Surrogate-model predictions

Q: What does ML-estimated DFT-r2SCAN give for vacancy-mediated Zn diffusion on the C sublattice in diamond-cubic C (Fd3̄m) (q = -1)?
A: The migration barrier is 7.81 eV.

Q: What does estimated DFT-r2SCAN give for vacancy-mediated Al diffusion on the N sublattice in rock-salt ZrN (Fm3̄m)?
A: The migration barrier is 4.07 eV.

Task: estimate the ML-DFT-r2SCAN result for interstitial Ru (Ruᵢ) diffusion in 3C-SiC (F4̄3m) (q = +1).
Answer: migration barrier 2.08 eV

Task: estimate the ML-predicted DFT-r2SCAN result for Hf migration by the interstitial mechanism in YOF (R-3m) (rhombohedral, charge +4).
Answer: migration barrier 2.39 eV

Q: What does estimated DFT-HSE06 give for vacancy-mediated W diffusion on the Zn sublattice in zinc-blende ZnS (F4̄3m) (q = -2)?
A: The migration barrier is 1.84 eV.

Task: estimate the ML-DFT-HSE06 result for As migration by the vacancy mechanism in SiO2 (P3221) (α-quartz, on O's site, paired with a vacancy of O, charge -1).
Answer: migration barrier 4.65 eV

Task: estimate the surrogate DFT-HSE06 result for interstitial Sb (Sbᵢ) diffusion in β-Si₃N₄ (P6₃/m) (q = -1).
Answer: migration barrier 0.3 eV

Q: What does ML-estimated DFT-r2SCAN give for Te migration by the vacancy mechanism in HfO2 (Pca21) (polar orthorhombic, on O's site, paired with a vacancy of O, charge 0)?
A: The migration barrier is 3.19 eV.

Q: What does ML-predicted DFT-r2SCAN give for interstitial Br (Brᵢ) diffusion in Si (q = -1)?
A: The migration barrier is 1.15 eV.

Task: estimate the ML-estimated DFT-r2SCAN result for vacancy-mediated B diffusion on the Zr sublattice in tetragonal ZrO₂ (P4₂/nmc) (q = -5).
Answer: migration barrier 2.52 eV

Task: estimate the ML-DFT-HSE06 result for P migration by the interstitial mechanism in TiO2 (I41/amd) (anatase, charge +3).
Answer: migration barrier 1.72 eV

Task: estimate the ML-predicted DFT-HSE06 result for interstitial Re (Reᵢ) diffusion in orthorhombic YF₃ (Pnma) (q = +3).
Answer: migration barrier 2.09 eV

Q: What does ML-predicted DFT-r2SCAN give for vacancy-mediated Ga diffusion on the O sublattice in bixbyite Y₂O₃ (Ia3̄) (q = +1)?
A: The migration barrier is 2.29 eV.

Task: estimate the ML-DFT-r2SCAN result for Ge migration by the interstitial mechanism in WSe2 (P63/mmc) (bulk 2H, charge +2).
Answer: migration barrier 1.39 eV

Task: estimate the ML-DFT-r2SCAN result for vacancy-mediated Ag diffusion on the Ta sublattice in rock-salt TaC (Fm3̄m).
Answer: migration barrier 4.28 eV

Q: What does ML-DFT-HSE06 give for Sb migration by the interstitial mechanism in Al2O3 (C2/m) (θ-phase, charge 0)?
A: The migration barrier is 0.25 eV.